Estimates, from a fitted model

Columns: ML-estimated formation energy [eV atom⁻¹]; ML-estimated bulk modulus B [GPa]
Cs2KNdI6 | -1.74 11
Al5AgTe8 | -0.56 34
Ca3MoRu3F24 | -2.72 26
FeI3 | -0.30 13
Mn2.4O0.6N1.95 | -0.70 140
OBr | -0.07 9
Bi5Cl9O30 | -0.36 29
CaDy2O4 | -3.71 120
Y4Ni3Ga16 | -0.55 90
CsHg0.79Sn0.21I3 | -0.94 13
Zn2Cr3HS7 | -0.85 80
Se2NAsF10 | -1.66 13
SrTaN2 | -1.50 190
Fe5O3 | -0.99 140
Y3Pt4 | -1.17 130
Ta3Pb | 0.02 160
TiGaPt2 (space group Fm-3m) | -0.76 200
MgCu5 | -0.07 110
BaAs | -1.21 36
Sc2Sn2O7 | -2.85 210
MgCdAg2S3 | -0.69 58
CsZnF3 | -2.86 43
AgCu2Se2 | -0.16 66
Nd2Pd2Sn | -0.94 80
HfBa (space group P4/nmm) | 0.07 22
Sr2PtO4 | -2.21 130
Zr2Ru3Bi2 | -0.51 150
Re3Sb4 | 0.03 110
Ni0.552Zn0.368O | -1.47 180
La2ZnN3 | -1.21 120
K7Cd6AgTe9Se | -0.86 21
Cs2CdB2F10 | -3.06 20